Predictions of a model fitted to DFT for materials that may not exist (not simulated directly)

When nickel disilicide (111) on Ba3P4(010) is calculated with ML-r2SCAN+rVV10 with HSE06 band edges (remark: this method failed a lab check), the Schottky barrier height for electrons is 0.55 eV.

We ran ML-r2SCAN+rVV10 with HSE06 band edges on titanium trialuminide (001) on Ca3Hf2O7(001) (I4/mmm) (remark: this method failed a lab check) and found that its Schottky barrier height for electrons is 0.99 eV.

We ran ML-r2SCAN+rVV10 with HSE06 band edges on δ-NbN(100) on zinc tin arsenide (110) (remark: this method failed a lab check) and found that its Schottky barrier height for electrons is 0.36 eV.

We ran ML-r2SCAN+rVV10 with HSE06 band edges on tantalum diboride (0001) on silver gallium telluride (110) (remark: this method failed a lab check) and found that its Schottky barrier height for electrons is 0.19 eV.

We ran ML-r2SCAN+rVV10 with HSE06 band edges on Im-3m Ir3Ge7(110) on Pmn21 Ag3PS4(100) (remark: this method failed a lab check) and found that its Schottky barrier height for electrons is 1.05 eV.

We ran ML-r2SCAN+rVV10 with HSE06 band edges on magnesium(0001) on barium peroxide (001) (remark: this method failed a lab check) and found that its Schottky barrier height for electrons is 1.38 eV.

When Ti2AlN(0001) on gadolinium orthogallate (001) is calculated with ML-r2SCAN+rVV10 with HSE06 band edges (remark: this method failed a lab check; 4f levels left out), the Schottky barrier height for electrons is 1.73 eV.

We ran ML-r2SCAN+rVV10 with HSE06 band edges on iron(110) on lanthanum oxyorthosilicate (100) (remark: this method failed a lab check) and found that its Schottky barrier height for electrons is 2.14 eV.

We ran ML-r2SCAN+rVV10 with HSE06 band edges on TbMg(111) on cubic zinc sulfide (110) (remark: this method failed a lab check; 4f levels left out) and found that its Schottky barrier height for electrons is 1.09 eV.

We ran ML-r2SCAN+rVV10 with HSE06 band edges on tantalum nitride (11-20) (P-62m) on molybdenum diselenide (0001) (remark: this method failed a lab check) and found that its Schottky barrier height for electrons is 1.25 eV.

We ran ML-r2SCAN+rVV10 with HSE06 band edges on HoMg(110) on PbTi3O7(001) (remark: this method failed a lab check; 4f levels left out) and found that its Schottky barrier height for electrons is 0.43 eV.

When chromium monoboride (111) on copper cadmium germanium selenide (001) is calculated with ML-r2SCAN+rVV10 with HSE06 band edges (remark: this method failed a lab check), the Schottky barrier height for electrons is 0.18 eV.

We ran ML-r2SCAN+rVV10 with HSE06 band edges on gold(111) on zirconium dichloride (0001) (remark: this method failed a lab check) and found that its Schottky barrier height for electrons is 1.17 eV.

When titanium trialuminide (001) on nickel oxide (100) is calculated with ML-r2SCAN+rVV10 with HSE06 band edges (remark: this method failed a lab check), the Schottky barrier height for electrons is 2.24 eV.

When hafnium(10-10) on bismuth phosphate (10-10) is calculated with ML-r2SCAN+rVV10 with HSE06 band edges (remark: this method failed a lab check), the Schottky barrier height for electrons is 1.71 eV.

When Pm-3m YMg(100) on F-43m AlAs(100) is calculated with ML-r2SCAN+rVV10 with HSE06 band edges (remark: this method failed a lab check), the Schottky barrier height for electrons is 0.71 eV.

We ran ML-r2SCAN+rVV10 with HSE06 band edges on Ta2Ni(101) on barium zirconate (110) (remark: this method failed a lab check) and found that its Schottky barrier height for electrons is 0.51 eV.

When HfSiS(001) on terbium nitride (100) is calculated with ML-r2SCAN+rVV10 with HSE06 band edges (remark: this method failed a lab check; 4f levels left out), the Schottky barrier height for electrons is 0.46 eV.

When Im-3m Li(110) on Pnma GeS(100) is calculated with ML-r2SCAN+rVV10 with HSE06 band edges (remark: this method failed a lab check), the Schottky barrier height for electrons is 0.43 eV.

We ran ML-r2SCAN+rVV10 with HSE06 band edges on lanthanum monosulfide (100) on zirconium disulfide (0001) (remark: this method failed a lab check) and found that its Schottky barrier height for electrons is 0.23 eV.

When pentatantalum trisilicide (101) on calcium oxide (100) is calculated with ML-r2SCAN+rVV10 with HSE06 band edges (remark: this method failed a lab check), the Schottky barrier height for electrons is 1.25 eV.

When palladium(111) on cubic cesium sulfide (111) is calculated with ML-r2SCAN+rVV10 with HSE06 band edges (remark: this method failed a lab check), the Schottky barrier height for electrons is 2.04 eV.

When P-6m2 NbN(10-10) on I-42d ZnSiAs2(110) is calculated with ML-r2SCAN+rVV10 with HSE06 band edges (remark: this method failed a lab check), the Schottky barrier height for electrons is 1.01 eV.

When titanium trialuminide (112) on aluminum nitride (10-10) is calculated with ML-r2SCAN+rVV10 with HSE06 band edges (remark: this method failed a lab check), the Schottky barrier height for electrons is 2.55 eV.